Estimates from a network trained on simulations for possibly hypothetical materials.

[ML-r2SCAN with HSE06 band edges] Pt3Pb on a Ge (001) substrate (remark: this method failed a lab check): electron injection barrier = 0.66 eV